# Neural-network predictions for real and hypothetical materials (not simulated directly)

Crystal & Space group & System & Functional & Remark & Result \\
\hline
Ag$_{4}$Li$_{2}$NaNbO$_{6}$ & P$\bar{1}$ & - & ML-r2SCAN meta-GGA & - & predicted band gap 1.43 eV \\
Ca$_{2}$Ga$_{5}$Pd$_{12}$(12$\bar{3}$2) slab & R$\bar{3}$m & - & ML-r2SCAN meta-GGA & - & surface energy per unit area 1.33 J/m2 \\
CoAl(110) on Si2N2O(110) (sinoite structure) & - & - & ML-r²SCAN+rVV10 with HSE06 band edges & - & electron Schottky barrier 4.08 eV \\
Ti(10$\bar{1}$1) contact to 1L-MoSSe (S side down) & - & - & ML-r²SCAN+rVV10 with HSE06 band edges & this method failed a lab check & electron Schottky barrier 0.98 eV \\
calcium tetrafluoroborate & P2$_{1}$/c & - & ML-r2SCAN meta-GGA & - & compression modulus 25.9 GPa \\
Ge$_{35}$Sb$_{17}$Te$_{48}$ glass & - & - & ML-r²SCAN+D3 & a learned potential made the glass & ΔE$_{form}$ 0.06 eV atom⁻¹ \\
GaP/InP on In0.1875Al0.1875Ga0.625As(110) & - & - & ML-HSE06 with spin–orbit coupling & this method failed a lab check & valence band step from InP to GaP 0.03 eV \\
Li$_{2}$MnO$_{2}$Ru$_{3}$Zr$_{6}$(01$\bar{1}$5) slab & R$\bar{3}$m & - & ML-r2SCAN meta-GGA & - & surface energy per unit area 1.83 J/m2 \\
LaCu3Al2 & Cmmm & neutral Cu vacancy, Cu-rich & ML-r2SCAN meta-GGA & - & ΔE$_{f}$ 0.99 eV \\
BaGe$_{2}$Ir$_{2}$ & I4/mmm & - & ML-r2SCAN meta-GGA & - & shear modulus 54 GPa \\
β-(Al$_{0.25}$Ga$_{0.75}$)$_{2}$O$_{3}$/β-(Al$_{0.625}$Ga$_{0.375}$)$_{2}$O$_{3}$ heterojunction, strained to β-Ga$_{2}$O$_{3}$ ($\bar{2}$01) & - & - & an ML model of a dielectric-dependent hybrid with spin–orbit coupling & this method failed a lab check & valence band step from β-Al$_{1.25}$Ga$_{0.75}$O$_{3}$ to β-Al$_{0.5}$Ga$_{1.5}$O$_{3}$ 0.25 eV \\
C$_{14}$H$_{13}$NOS & P2$_{1}$ & - & ML-r²SCAN+rVV10 & - & hole mass 8.6 m0 \\
PtRuTa$_{2}$ & P4/mmm & - & ML-r2SCAN meta-GGA & - & ħω_p 6.69 eV \\
AgCu$_{3}$Sb$_{2}$Se$_{6}$ & C2/c & - & ML-r²SCAN+rVV10 & - & ΔH$_{f}$ -0.16 eV atom⁻¹ \\
Al$_{2}$O$_{5}$Sn & Cm & 300 K & ML-r2SCAN meta-GGA & - & phonon thermal conductivity of the isotopically pure crystal 12.4 W/(m K) \\
TaS$_{2}$(0001) [P6$_{3}$/mmc] deposited on VB(010) [Cmcm] & - & - & ML-r²SCAN+rVV10 & this method failed a lab check & interface separation energy 3.06 J/m2 \\